# Learned estimates of DFT results for known or invented materials (not calculations)

compound & space group & theory & shear elastic modulus [GPa] \\
\hline
Ga4 O12 Pb3 & P-1 & ML-r²SCAN & 58 \\